* CsSrPS4 (space group P21/m), neutral S vacancy, S-rich: ML-r2SCAN+rVV10 ΔEf 1.70 eV
* Al2HfN3 (space group P63mc), neutral vacant N site, N-rich growth conditions: ML-DFT (r2SCAN) ΔEf 3.96 eV
* Zr24MnO47 (space group P1), neutral vacant O site, O-rich growth conditions: ML-DFT-PBEsol ΔEf 5.14 eV
* YScB2N4 (space group R-3m), neutral vacant N site, N-rich growth conditions: ML-DFT (r2SCAN) ΔEf 4.29 eV